Values estimated by a neural network for known or invented materials (not calculations):

Crystal & Functional & Remark & Young's modulus [GPa] \\
\hline
a-Ag28Pb33Y39 & ML-r2SCAN+rVV10 & a learned potential made the glass & 50.5 \\
melt-quenched amorphous Sn0.52Si0.23Al0.17Zn0.08O1.835 & ML-r2SCAN+rVV10 & a learned potential made the glass & 110 \\
melt-quenched amorphous Ta0.77Ge0.2Si0.03O2.385 & ML-r2SCAN+rVV10 & a learned potential made the glass & 85 \\
melt-quenched amorphous In0.97Lu0.03O1.5 & ML-r2SCAN+rVV10 & a learned potential made the glass & 110 \\